formula, space group, functional, universal anisotropy index
GaTaO3, "P21/m, no. 11", ML-r2SCAN+U, 5.4
Y2CoCrO6, "P21/c, no. 14", ML-r2SCAN+U, 0.148
La3IrSn3, "P-43m, no. 215", ML-r²SCAN, 0.31
Sr2RhGa2, "C2/m, no. 12", ML-r²SCAN, 0.88
BaNi3P5Ir, "Pmmm, no. 47", ML-r²SCAN, 0.61
Ru2MnAl, "Fm-3m, no. 225", ML-r²SCAN, 0.197
La2Mg4RuPt, "Amm2, no. 38", ML-r²SCAN, 1.52
LaCoAu4Ga2, "R-3m, no. 166", ML-r²SCAN, 1.44
C10H12MgN4O4, P-1, ML-r2SCAN+rVV10, 4.5
Zn3Ga2S6, "C2, no. 5", ML-r2SCAN+rVV10, 0.62
Ni2SbSn, "Pmn21, no. 31", ML-r²SCAN, 0.63
Cr2Ni5Ir, "Amm2, no. 38", ML-r²SCAN, 0.235
Sn2Al2O7, "C2/m, no. 12", ML-r²SCAN, 0.66
Sc2CuAg3, "P4mm, no. 99", ML-r²SCAN, 1.90
Eu2Ba(SeO4)2(OH)4, P21/c, ML-r²SCAN, 0.43
LiSbSe2, P21/m, ML-r2SCAN+rVV10, 1.73
AgMnP2Se6, "C2, no. 5", ML-r2SCAN+rVV10, 3.7
K7Zn4InSe8, "Pm, no. 6", ML-r²SCAN, 0.36
La2Fe4CuPt3, "P-4m2, no. 115", ML-r²SCAN, 0.62
ordered Hf0.75Ti0.25Sb0.5P0.5, "P3m1, no. 156", ML-r²SCAN, 0.80
GeTeO5, "C2/c, no. 15", ML-r²SCAN, 2.82
Nb2Au3Sn, R-3m, ML-r²SCAN, 0.277
FrSnPS4, "Pnma, no. 62", ML-r2SCAN+rVV10, 3.1
Hf4Co2In4Sn, P2/m, ML-r²SCAN, 0.185
LiHf16Cu4Rh3, "Cmmm, no. 65", ML-r²SCAN, 0.273
PtCrCO6, "P42nm, no. 102", ML-r²SCAN, 2.83
HfCa2NiRh2Sn3, Amm2, ML-r²SCAN, 0.58
LuSnBr3Cl3, "P21/m, no. 11", ML-r2SCAN+rVV10, 2.00
MgSc2ZrN4, "P2/m, no. 10", ML-r²SCAN, 0.035
LaPtAgAl2, "P4/nmm, no. 129", ML-r²SCAN, 0.68
YSnSbO6, P42nm, ML-r²SCAN, 1.56
ZnGaSn, "F-43m, no. 216", ML-r²SCAN, 1.89